Estimates, from a fitted model

For each compound: ML-estimated atomic volume [Å^3]; ML-estimated CTE [10⁻⁶ K⁻¹]; ML-estimated bulk modulus B [GPa]; ML-estimated enthalpy of formation [eV/atom]
Na3B6BrS10 20.5, 20, 23.7, -0.81
CrHo6O12 13.39, 9, 153, -3.54
Mn2LaBP2O10 11.80, 9, 111, -2.81
LaMnOsO6 12.80, 7.3, 126, -2.19
ReBrSCl8 27.6, 30, 10.3, -0.53
Ni5Ge 11.24, 13, 191, -0.20
scandium monobismuthide (ScBi) 26.7, 12, 60, -0.89
BeNaH3 9.83, 30, 25.3, -0.21
SrSi4Ge9 21.5, 9, 71, -0.08
InPt 19.33, 11, 138, -0.55
Cu2Ni3S 12.01, 14, 143, -0.19
Rb2P2S6 27.3, 32, 12.2, -0.83
Nd2RuGe2 22.0, 12, 89, -0.82
FeSnCd2O5 12.20, 10, 157, -1.58
TaI3 33.8, 23, 18.6, -0.54
lithium scandium double tungstate (LiScW2O8) 11.35, 10, 126, -2.66
Pd2CoGa 13.70, 15, 173, -0.40
Ca9Nb2B12 16.61, 10, 84, -0.42
MoPr3BO9 13.22, 10, 98, -3.16
PrNiO5As 12.46, 11, 118, -2.29
Ce3B7Nb 12.67, 7.3, 158, -0.72
Ru3Y4Sr2Se11S3 23.2, 12, 68, -1.44
SmBe12.99Ag0.01 9.80, 8, 114, -0.16
Ti4FeLiO10 [Amm2] 11.07, 9, 160, -2.94